A fitted model's guesses (not simulated directly):

With ML-DFT (PBEsol), we obtain for InMgSc (Pnma) a K_0 of 60 GPa.
With ML-r2SCAN+rVV10, we obtain for Si33.8Zr2.2O48N16 glass (remark: a learned potential made the glass) a density (d) of 2.64 g/cm3.